Surrogate-model predictions

Calculations on the F_O–Zn_Zr complex in baddeleyite (O2Zr) with surrogate HSE06 hybrid DFT yield an Eb for Fermi level in the middle of the gap (positive means attraction) of 0.91 eV. With surrogate HSE06 hybrid DFT, we obtain for P on C's site next to a vacancy of Si in 4H-SiC [P63mc] an Eb for P_C^• + V_Si′′′ -> (P_C-V_Si)′′ (positive means attraction) of 3.43 eV. Calculations on the C_O–Na_Si complex in alpha-quartz O2Si [P3221] with estimated HSE06 hybrid DFT yield an Eb for C_O^•• + Na_Si′ -> (C_O-Na_Si)^• (positive means attraction) of 8.6 eV. With ML-predicted HSE06 hybrid DFT, we obtain for the W_Ga–H_i complex in α-GaN (remark: shallow levels aren't counted) a trap level Et − Ev (3+/2+) of 0.87 eV. Calculations on Ag migration by the interstitial mechanism in C [Fd-3m] (diamond-cubic, charge +2) with ML-HSE06 hybrid DFT yield a migration barrier of 2.12 eV. With surrogate HSE06 hybrid DFT, we obtain for the La_Hf–Sc_Hf complex in hafnium zirconium oxide HfZrO4 [Pc] (compositionally ordered alloy) an Eb for Fermi level at the host's own trapped hole's level (positive means attraction) of 0.96 eV. With ML-estimated r2SCAN meta-GGA, we obtain for Sb migration by the interstitial mechanism in Al2O3 [C2/m] (θ-phase, charge +1) a migration barrier of 0.46 eV. Calculations on W on Hf's site next to interstitial H in HfO2 [Pca21] with ML-HSE06 hybrid DFT yield an Eb for neutral defects (positive means attraction) of 1.81 eV. Calculations on the Si_O–Zn_Y complex in cubic O3Y2 [Ia-3] with surrogate HSE06 hybrid DFT yield an Eb for Si_O′ + Zn_Y′ -> (Si_O-Zn_Y)′′ (positive means attraction) of 1.26 eV. With ML-HSE06 hybrid DFT, we obtain for the O_Si–Mn_i complex in c-Si (remark: shallow levels aren't counted) an acceptor ionization energy (0/-) of 1.1 eV. Calculations on the Fe_In–S_P complex in ZB InP with ML-HSE06 hybrid DFT (remark: shallow levels aren't counted) yield a trap level Et − Ev (+/0) of 0.22 eV. With ML-estimated HSE06 hybrid DFT, we obtain for the Be_Si–P_Si complex in β-N4Si3 an Eb for Be_Si^× + P_Si^• -> (Be_Si-P_Si)^• (positive means attraction) of 0.4 eV. With ML-predicted HSE06 hybrid DFT, we obtain for the Li_Ga–Sr_Ga complex in beta-Ga2O3 [C2/m] (remark: shallow levels aren't counted) a trap level Et − Ev (-/2-) of 2.37 eV. Calculations on the P_Mg–Sc_Mg complex in B1 MgO with ML-estimated HSE06 hybrid DFT yield an Eb for P_Mg′′ + Sc_Mg^× + e⁻ -> (P_Mg-Sc_Mg)′′′ (positive means attraction) of 1.91 eV. Calculations on Ni hopping between interstitial positions in lithium tantalum oxide LiTaO3 [R3c] (rhombohedral, q = +3) with estimated r2SCAN meta-GGA yield a migration barrier of 1.86 eV. Calculations on the H_i–Ni_i complex in zinc blende GeSi [F-43m] (compositionally ordered alloy) with estimated HSE06 hybrid DFT (remark: shallow levels aren't counted) yield an acceptor ionization energy (0/-) of 0.47 eV. With estimated HSE06 hybrid DFT, we obtain for the W_Cu–F_i complex in cuprite (Cu2O) (remark: shallow levels aren't counted) an acceptor ionization energy (0/-) of 2.02 eV. Calculations on diffusion of As-site Cl via As vacancies in aluminum arsenide AlAs [F-43m] (zinc-blende, q = -1) with ML-estimated r2SCAN meta-GGA yield a migration barrier of 2.78 eV. With surrogate r2SCAN meta-GGA, we obtain for Se hopping between interstitial positions in yttrium fluoride YF3 [Pnma] (orthorhombic, q = -2) a migration barrier of 1.04 eV. With ML-predicted HSE06 hybrid DFT, we obtain for the Se_S–Te_S complex in 2H-MoS2 an Eb for Fermi level in the middle of the gap (positive means attraction) of -0.11 eV. Calculations on the Cl_N–Na_B complex in hexagonal BN with estimated HSE06 hybrid DFT (remark: shallow levels aren't counted) yield a trap level Et − Ev (+/0) of 2.39 eV. With surrogate HSE06 hybrid DFT, we obtain for the Cu_i–N_i complex in diamond-cubic Ge an Eb for Cu_i^• + N_i^× -> (Cu_i-N_i)^• (positive means attraction) of 0.59 eV. With ML-r2SCAN meta-GGA, we obtain for diffusion of Si-site Ti via Si vacancies in nickel silicide NiSi [Pnma] (orthorhombic) a migration barrier of 1.62 eV. With ML-HSE06 hybrid DFT, we obtain for the Te_O–Te_O complex in alpha-quartz GeO2 [P3121] (remark: shallow levels aren't counted) a trap depth Ec − Et (4+/3+) of 4.9 eV.